| Formula | Space group | System | Functional | Remark | Result |
|---|---|---|---|---|---|
| orthorhombic hafnium tin sulfide (HfSnS3) | Pnma, no. 62 | antimony atom occupying a tin lattice site | ML-hybrid DFT (HSE06) | further charges may be stable | (+/0) thermodynamic transition level above the valence band edge 1.55 eV |
| trigonal barium strontium indium oxide (BaSr2In6O12) | P-3, no. 147 | - | ML-DFT (r2SCAN) | - | hole eff. mass 4.7 m_e |
| P-31m Ta2N(10-10) on I4/mmm Bi2O2Se(101) | - | - | ML-r²SCAN+rVV10 | this method failed a lab check | ideal work of separation 2.53 J/m² |
| tetragonal silver cadmium aluminum sulfide (AgCd2AlS4) | I-4, no. 82 | (102) face | ML-DFT (r2SCAN) | - | surface energy 0.53 J/m² |